ML estimates

[ML-r2SCAN+rVV10] Ga2NpPuS4 [P2/m]: hole mass = 0.77 m_e